Rough figures, taken from calculations and perturbed at random

Task: estimate the approximate DFT-r2SCAN result for Si migration by the interstitial mechanism in GaAs (F-43m) (zinc-blende, charge 0).
Answer: migration barrier (in all three dimensions) 0.7 eV

Task: estimate the approximate DFT-HSE06 result for a H$_{\mathrm{i}}$-Ta$_{\mathrm{Zr}}$ pair in m-zirconium(IV) oxide.
Answer: transition level below conduction band (+2/0) 1.31 eV

Task: estimate the approximate DFT-HSE06 result for a Si$_{\mathrm{Al}}$-Ge$_{\mathrm{Al}}$ pair in aluminium nitride.
Answer: binding energy (positive if they attract) (between neutral defects) 2.31 eV

Task: estimate the approximate DFT-HSE06 result for a N$_{\mathrm{O}}$-Al$_{\mathrm{Si}}$ pair in zircon-type hafnium(IV) silicate.
Answer: binding energy (positive if they attract) (Al_Si(-1) + N_O(+4) → Al_Si–N_O(+3)) 4.16 eV

Task: estimate the approximate DFT-HSE06 result for Li on Zn's site next to interstitial Li in wurtzite ZnO (P63mc) (remark: a level of Li_Zn(0) may be missing; Li_Zn probably holds its hole too weakly here).
Answer: binding energy (positive if they attract) (between neutral defects) 3.4 eV

Q: What does approximate DFT-HSE06 give for a V$_{\mathrm{O}}$-Nb$_{\mathrm{Ti}}$ pair in rutile (titanium(IV) oxide) (remark: sensitive to the host's soft mode; Nb_Ti–v_O(+3) may not be converged)?
A: The binding energy (positive if they attract) (Nb_Ti(+1) + v_O(+2) → Nb_Ti–v_O(+3)) is 0.17 eV.

Q: What does approximate DFT-HSE06 give for a V$_{\mathrm{C}}$-Si$_{\mathrm{C}}$ pair in 4H-carborundum (P6$_3$mc) (remark: Si_C–v_C can rearrange into a lower defect)?
A: The binding energy (positive if they attract) (Si_C(0) + v_C(-1) → Si_C–v_C(-1)) is 1.39 eV.

Q: What does approximate DFT-HSE06 give for Al on Si's site next to interstitial H in beta-Si3N4 (P63/m)?
A: The binding energy (positive if they attract) (between neutral defects) is 4.13 eV.